ML-r2SCAN gives Ca2Gd4Be2SiO12 (space group Pna21, #33) (at 300 K) an ω at 50% κ_ph accumulation of 47.6 cm-1.

ML-r²SCAN+U gives Fe8Co14Sb7ClO43 (space group P42/nnm) (at 300 K) an ω at 50% κ_ph accumulation of 52.5 cm-1.

ML-r2SCAN predicts that Ba5Ga6H2 (space group P-3c1, #165) (at 300 K) has an ω at 50% κ_ph accumulation of 26.9 cm-1.

ML-r2SCAN predicts that Cu2MgO4 (space group R3m, #160) (at 300 K) has an ω at 50% κ_ph accumulation of 71.0 cm-1.

ML-r2SCAN gives TbTaO4 (terbium orthotantalate) (space group P2/c, #13) (at 300 K) an ω at 50% κ_ph accumulation of 65.4 cm-1.

ML-r²SCAN+rVV10 gives SrAgScTe3 (space group Cmcm, #63) (at 300 K) an ω at 50% κ_ph accumulation of 32.4 cm-1.

ML-r2SCAN predicts that NaZn2BO4 (space group I-42m, #121) (at 300 K) has an ω at 50% κ_ph accumulation of 71.9 cm-1.

ML-r²SCAN+U gives Mg7NiO8 (space group P4/mmm, #123) (at 300 K) an ω at 50% κ_ph accumulation of 93 cm-1.

ML-r²SCAN+rVV10 gives Ba5Ca3Te8 (space group R-3m, #166) (at 300 K) an ω at 50% κ_ph accumulation of 40.3 cm-1.

ML-r2SCAN predicts that Ca2BiIn3O8 (space group R3m, #160) (at 300 K) has an ω at 50% κ_ph accumulation of 43.5 cm-1.

ML-r2SCAN gives K3Ho2LuTa3Ag3O15 (space group P21/c) (at 300 K) an ω at 50% κ_ph accumulation of 43.4 cm-1.

ML-r2SCAN gives CsGeIO6 (space group P312, #149) (at 300 K) an ω at 50% κ_ph accumulation of 91 cm-1.

ML-r²SCAN+U gives EuRhTeO6 (space group P-31c) (at 300 K) an ω at 50% κ_ph accumulation of 69.4 cm-1.

ML-r²SCAN+U predicts that Ca2Mn(BO3)2 (space group C2/m, #12) (at 300 K) has an ω at 50% κ_ph accumulation of 87.3 cm-1.

ML-r2SCAN gives Sr2NiMnO2S2 (space group P3m1, #156) (at 300 K) an ω at 50% κ_ph accumulation of 60.8 cm-1.

ML-r2SCAN gives RaLa2MoO7 (space group P21/c, #14) (at 300 K) an ω at 50% κ_ph accumulation of 39.1 cm-1.

ML-r2SCAN gives Ag3TaO4 (space group C2/c, #15) (at 300 K) an ω at 50% κ_ph accumulation of 40.0 cm-1.

ML-r²SCAN+rVV10 gives ZrSiTe4 (space group Cmc21, #36) (at 300 K) an ω at 50% κ_ph accumulation of 36.5 cm-1.

ML-r2SCAN gives ScNbO4 (scandium orthoniobate) (space group I41/amd, #141) (at 300 K) an ω at 50% κ_ph accumulation of 101 cm-1.

ML-r2SCAN gives AgAlSeS (space group Cc, #9) (at 300 K) an ω at 50% κ_ph accumulation of 35.2 cm-1.

ML-r2SCAN predicts that Zn2ThO4 (space group Imma, #74) (at 300 K) has an ω at 50% κ_ph accumulation of 46.0 cm-1.

ML-r2SCAN predicts that YSi3N5 (space group P212121, #19) (at 300 K) has an ω at 50% κ_ph accumulation of 68.8 cm-1.

ML-r2SCAN gives AgC6F5 (space group P-1) (at 300 K) an ω at 50% κ_ph accumulation of 41.2 cm-1.

ML-r²SCAN+rVV10 gives SrAl2Te4 (space group I-42m) (at 300 K) an ω at 50% κ_ph accumulation of 42.5 cm-1.

ML-r²SCAN+U predicts that CaNd2CdO5 (space group Immm) (at 300 K) has an ω at 50% κ_ph accumulation of 53.8 cm-1.

ML-r2SCAN gives Ca3La3InRh3O15 (space group Cmme, #67) (at 300 K) an ω at 50% κ_ph accumulation of 54.8 cm-1.

ML-r²SCAN+U predicts that SrNi2TeO6 (space group R3) (at 300 K) has an ω at 50% κ_ph accumulation of 56.9 cm-1.

ML-r²SCAN+rVV10 predicts that Ba4HfZn3Sn3Se15 (space group P21, #4) (at 300 K) has an ω at 50% κ_ph accumulation of 22.2 cm-1.

ML-r²SCAN+U gives K4Co2SiBiS8 (space group P21, #4) (at 300 K) an ω at 50% κ_ph accumulation of 27.9 cm-1.

ML-r2SCAN predicts that Ra2Cu2PO4 (space group P2, #3) (at 300 K) has an ω at 50% κ_ph accumulation of 30.6 cm-1.

ML-r2SCAN gives AuSi3As2 (space group P1) (at 300 K) an ω at 50% κ_ph accumulation of 37.2 cm-1.

ML-r2SCAN gives CaZnPtO4 (space group Imma, #74) (at 300 K) an ω at 50% κ_ph accumulation of 58.7 cm-1.